Estimates from a network trained on simulations for known or invented materials

[ML-DFT-r2SCAN] InRu2IrB2 (Cmmm): energy of the lowest plasmon mode = 20.0 eV
[ML-DFT-r2SCAN] CoAl4Ga2 (P4/nbm): reflectivity for light of wavelength 633 nm = 61.9 %
[ML-r²SCAN+rVV10] BiSbSe3 (R3m), neutral Bi vacancy defect (Vac_Bi): change in total supercell magnetisation on introducing a vacancy = 0.002 Bohr magnetons
[ML-DFT-r2SCAN] Sr2P2O7 (C2/m): estimated minimum direct band gap = 5.58 eV